Estimates, from a fitted model

Re: ML-estimated volume per atom of BiGdO4
It's 13.95 Å^3. Re: ML-estimated characteristic Debye temperature of Mo0.49Re0.51
It's 355 K. Re: ML-estimated enthalpy of formation from the elements of Al4Ca
It's -0.23 eV/atom. Re: ML-estimated band gap of monoclinic HgNa2S6Si2 (Cc)
It's 3.2 eV. Re: ML-estimated enthalpy of formation from the elements of Ti2SnO6
It's -2.95 eV/atom. Re: ML-estimated polycrystalline bulk modulus of cubic NbPbScTi (Im-3m)
It's 85 GPa. Re: ML-estimated fusion temperature of cubic Cl6Rb3Yb [Fm-3m]
It's 1141 K. Re: ML-estimated volume per atom of ClHoN
It's 17.54 Å^3.